Output of a DFT surrogate for materials that may not exist (not calculations):

With ML-HSE06, we obtain for Ho3CrO6 (R-3) a high-frequency dielectric constant ε∞ of 3.86.